Estimated by a model fitted to DFT

* CoSn₂(101) [I4/mcm] on a Mg(101̄1) [P6₃/mmc] substrate: estimated r2SCAN+rVV10 ideal work of separation (W_sep) 1.39 J m⁻²
* HfIr₃(111) [Pm3̄m] on a Sr₃V₂O₈(0001) [R3̄m] substrate: estimated r2SCAN+rVV10 (remark: this method failed a lab check: work of separation) ideal work of separation (W_sep) 1.37 J m⁻²
* Mo₂N(100) [I4₁/amd] on a MgB₂(101̄1) [P6/mmm] substrate: estimated r2SCAN+rVV10 ideal work of separation (W_sep) 2.92 J m⁻²
* PbTiO₃(100) [Pm3̄m] on an AlAs(110) [F4̄3m] substrate: estimated r2SCAN+rVV10 ideal work of separation (W_sep) 1.14 J m⁻²
* C(100) [Fd3̄m] on a Cu₂HgSiTe₄(110) [I4̄2m] substrate: estimated r2SCAN+rVV10 ideal work of separation (W_sep) 1.58 J m⁻²
* Nb₂O₅(100) (B-type pentoxide type) with a Pb(001) overlayer: estimated r2SCAN+rVV10 (remark: this method failed a lab check: a work of adhesion's change between two substrates) separation work 0.46 J m⁻²
* InN(112̄0) [P6₃mc] on a Ge₂ON₂(110) [Cmc2₁] substrate: estimated r2SCAN+rVV10 ideal work of separation (W_sep) 1.62 J m⁻²
* FeB(110) [Pnma] on a TaN(100) [Fm3̄m] substrate: estimated r2SCAN+rVV10 ideal work of separation (W_sep) 2.51 J m⁻²
* LiPb(112̄0) [R3̄m] on a Rh₂O₃(001) [Pbcn] substrate: estimated r2SCAN+rVV10 (remark: this method failed a lab check: work of separation) ideal work of separation (W_sep) 2.44 J m⁻²
* Au(111) [Fm3̄m] on a MgNb₂O₆(100) [Pbcn] substrate: estimated r2SCAN+rVV10 (remark: this method failed a lab check: work of separation) ideal work of separation (W_sep) 0.73 J m⁻²
* Pd(100) [Fm3̄m] on a Ti(101̄0) [P6₃/mmc] substrate: estimated r2SCAN+rVV10 ideal work of separation (W_sep) 5.47 J m⁻²
* YTaO₄(010) (M′-fergusonite type) with a V(110) overlayer: estimated r2SCAN+rVV10 (remark: this method failed a lab check: a work of adhesion's change between two substrates) separation work 2.1 J m⁻²